These notes report only estimates from a machine-learned model of what the named methods would give, not calculations or measurements. Some random noise has been added.

Within the ML-predicted r2SCAN approximation, the interfacial segregation energy (energy at the preferred interface site, taking the semiconductor interior as zero) for substitutional Al placed at the Zr2Si-on-SiGe(110) interface (remark: an idealized interface) takes the value -1.2 eV.
According to ML-predicted HSE06, the binding energy Eb for neutral pair from neutral constituents (> 0 is attractive) for the vacancy–yttrium complex (V_Si–Y_Ge) in zincblende Si₀.₅Ge₀.₅ (compositionally ordered alloy) equals 3.30 eV.
For a pair of adjacent defects in 1L-MoSe2 comprising Bi at a site normally held by Mo and a single Zn adatom, we find the ML-predicted HSE06 binding energy (energy released when two neutral defects form a neutral pair) to be 2.62 eV.
Based on ML-predicted r²SCAN+rVV10, the interfacial work of separation for Al-terminated Ti3AlC2(0001) coated with Ir(111), with O at an areal density of 7.0 nm^-2 at the boundary (remark: this method has passed no lab check, and failed one on pairs that react) is estimated at about 4.15 J/m2.
The value we adopt for the ML-predicted HSE06 binding energy (positive if they attract) (between neutral defects) of the W(Si)–F(Ge) complex in zinc-blende SiGe (modeled as an ordered alloy) is 2.9 eV.
Within the ML-predicted HSE06 approximation, the binding energy (positive if they attract) (between neutral defects) for a vacancy of O next to P on O's site in Cu2O (Pn-3m) takes the value about 0.9 eV.
